# Approximate values from a learned model for possibly hypothetical materials (not simulated directly)

[ML-DFT (r2SCAN)] Cl1 O4 P1 Ra2 in Pbcm, orthorhombic, 300 K: isotopically pure lattice thermal conductivity = 1.20 W/m·K